## Be₄SiN₄ in P2/m, monoclinic
ML-DFT (r2SCAN) results
m_e*: 0.5 m_0

## O₂H₈AuBrN₄S₂ in C2/c, monoclinic
ML-r²SCAN+rVV10 results
m_e*: 1.0 m_0

## ZrLiRbBr₆ in P-31c, trigonal
ML-r²SCAN+rVV10 results
m_e*: 10 m_0

## ZrLi₂K₂O₄ in C2/m, monoclinic
ML-DFT (r2SCAN) results
m_e*: 1.0 m_0

## YInO₃ (yttrium indate) in C2, monoclinic
ML-DFT (r2SCAN) results
m_e*: 0.4 m_0

## CrSc₃Na₄O₈ in R-3m, rhombohedral
ML-r²SCAN+U results
m_e*: 2.3 m_0

## Pb₄Mg₄Se₂S₅Cl₂ in Pmn2₁, orthorhombic
ML-r²SCAN+rVV10 results
m_e*: 0.4 m_0

## CsAcC₂N₄ in I422, tetragonal
ML-DFT (r2SCAN) results
m_e*: 0.8 m_0